Estimated by a model fitted to DFT

| Formula | Functional | Remark | Result |
|---|---|---|---|
| Ti2InN(0001) (P6_3/mmc)/CaSnO3(0001) (R-3) | ML-estimated r²SCAN+rVV10 | this method failed a lab check: work of separation | work per unit area to separate the interface into two free surfaces 2.61 J m-2 |
| Mo2C(010) (Pbcn)/CuBS2(110) (I-42d) | ML-estimated r²SCAN+rVV10 | this method failed a lab check: work of separation | work per unit area to separate the interface into two free surfaces 2.39 J m-2 |
| I41/amd YSi2(001) on P-3m1 NiTe2(0001) | ML-estimated r²SCAN+rVV10 | - | work per unit area to separate the interface into two free surfaces 0.65 J m-2 |
| MgAu(100) (Pm-3m)/BaHI(001) (P4/nmm) | ML-estimated r²SCAN+rVV10 | this method failed a lab check: work of separation | work per unit area to separate the interface into two free surfaces 0.42 J m-2 |
| Mg(0001) on NbSi2(11−21) (C40 structure) | ML-estimated r²SCAN+rVV10 | this method has passed no lab check, and failed one on pairs that react | reversible work per unit area to separate the interface into two free surfaces 2 J m-2 |
| MgB2(10-11) (P6/mmm)/Rh(100) (Fm-3m) | ML-estimated r²SCAN+rVV10 | - | work per unit area to separate the interface into two free surfaces 4.27 J m-2 |
| NbB2(10-11) (P6/mmm)/Ni3Sn4(100) (C2/m) | ML-estimated r²SCAN+rVV10 | - | work per unit area to separate the interface into two free surfaces 2.72 J m-2 |
| LaPt2(110) (Fd-3m)/Cs(110) (Im-3m) | ML-estimated r²SCAN+rVV10 | - | work per unit area to separate the interface into two free surfaces 0.76 J m-2 |